Machine-learning estimates, not calculations

Calculations on Zr3Ge(100) on a W2B(001) substrate with ML-estimated r²SCAN+rVV10 yield an ideal work of separation of 4.5 J m⁻².
Calculations on Cmcm TaB(010) on P42/n Nb3Si(100) with ML-estimated r²SCAN+rVV10 yield an ideal work of separation of 4.8 J m⁻².
Calculations on Hf3AlN(010) on a V2AlC(0001) substrate with ML-estimated r²SCAN+rVV10 yield an ideal work of separation of 4.4 J m⁻².
With ML-estimated r²SCAN+rVV10, we obtain for MnPt(001) on an AuBr(001) substrate (remark: this method failed a lab check: work of separation) an ideal work of separation of 1.1 J m⁻².
Calculations on Co2FeAl(111) on a BeS(110) substrate with ML-estimated r²SCAN+rVV10 (remark: this method failed a lab check: work of separation) yield an ideal work of separation of 1.3 J m⁻².
Calculations on I41/a CaWO4(001) on Fm-3m NaCl(110) with ML-estimated r²SCAN+rVV10 yield an ideal work of separation of 0.3 J m⁻².
Calculations on ZrRh3(110) on a TiAl3(112) substrate with ML-estimated r²SCAN+rVV10 yield an ideal work of separation of 4.6 J m⁻².
With ML-estimated r²SCAN+rVV10, we obtain for Ni2Ge(100) on a Nb3Si2(111) substrate an ideal work of separation of 3.6 J m⁻².